Machine-learning estimates, not calculations

## α-quartz GeO₂, Nb incorporated on the Ge sublattice neighboring an O monovacancy (Nb(Ge)–V(O))
ML-HSE06 results
remark: shallow levels aren't counted
(+1/0) charge transition level above the VBM: 4.07 eV

## monoclinic Ga₂O₃, interstitial K neighboring the O self-interstitial (Kᵢ–Oᵢ)
surrogate HSE06 results
association energy (energy released on pairing) for Kᵢ⁺¹ + Oᵢ⁻² → (Kᵢ-Oᵢ)⁻¹: 1.57 eV

## Ir, Ir-vacancy-assisted migration of Ir-site vanadium
ML-estimated r²SCAN results
migration barrier: 2.26 eV

## cubic C [Fd3̄m], substitutional Ga neighboring substitutional P (Ga(C)–P(C))
estimated HSE06 results
remark: shallow levels aren't counted
donor ionization energy (+1/0): 4.71 eV

## α-quartz SiO2 [P3221], Cu on Si's site next to interstitial Fe
ML-estimated HSE06 results
association energy (energy released on pairing) for Cu(Si)⁰ + Feᵢ⁺¹ → (Cu(Si)-Feᵢ)⁺¹: 3.77 eV

## A-type La₂O₃, C incorporated on the La sublattice neighboring N incorporated on the O sublattice (C(La)–N(O))
estimated HSE06 results
association energy (energy released on pairing) for C(La)⁺¹ + N(O)⁺⁴ → (C(La)-N(O))⁺⁵: 1.84 eV

## baddeleyite-type HfO₂, Be incorporated on the Hf sublattice neighboring Fe incorporated on the Hf sublattice (Be(Hf)–Fe(Hf))
estimated HSE06 results
association energy (energy released on pairing) for neutral pair from neutral constituents: 0.87 eV

## GaP, interstitial La (Laᵢ) diffusion, 3+ charge state
surrogate r²SCAN results
migration barrier: 1.47 eV

## CaF2 [Fm-3m], B on Ca's site next to interstitial Co
ML-estimated HSE06 results
remark: shallow levels aren't counted
(+1/0) charge transition level above the VBM: 6.84 eV

## h-BN [P6₃/mmc], Y incorporated on the B sublattice neighboring Y incorporated on the B sublattice (Y(B)–Y(B))
estimated HSE06 results
association energy (energy released on pairing) for EF at midgap: 0.46 eV

## corundum Al₂O₃, interstitial N (Nᵢ) diffusion, 1- charge state
ML-estimated r²SCAN results
migration barrier: 1.76 eV

## ZnO, P incorporated on the Zn sublattice neighboring a Zn monovacancy (P(Zn)–V(Zn))
ML-HSE06 results
remark: shallow levels aren't counted
(+2/+1) charge transition level above the VBM: 0.2 eV